Learned estimates of DFT results:

When the (10-10) surface of Sc6Mn6In3Co2N11 in P63/mmc is calculated with ML-r²SCAN, the adsorption energy E_ads of Cl at the r2SCAN level is -2.05 eV. We ran ML-BEEF-vdW, on RPBE's structures on tetragonal Ta3Mn2 (1 0 5) in I4/mmm, no. 139 and found that its E_ads(H) from BEEF-vdW is -0.90 eV. We ran ML-RPBE on orthorhombic Ru4Si3 (0 3 1) in Pnma, no. 62 and found that its ΔE_ads(OOH) at the RPBE level is 3.02 eV. When tetragonal V5Te4 (1 1 0) in I4/m, no. 87 is calculated with an ML model of the study of adsorption in HSE06+D4 (starting from r2SCAN+rVV10's structures), the ΔE_S* (HSE06+D4) is -0.45 eV. When hexagonal LaRh6Sb4 (11-22) in P-6m2, no. 187 is calculated with an ML model of the study of adsorption in HSE06 (starting from r2SCAN's structures), the H adsorption energy (HSE06) is -0.84 eV. When cubic CaLaCuAu (1 1 0) in F-43m, no. 216 is calculated with ML-RPBE, the E_ads(H) from RPBE is -0.44 eV. When cubic BaCaInGa (1 0 0) in F-43m, no. 216 is calculated with ML-RPBE, the E_ads(N) from RPBE is -0.15 eV. We ran ML-RPBE on orthorhombic LaPdPtZn2 (0 0 1) in Imm2, no. 44 and found that its E_ads(N) from RPBE is 0.09 eV.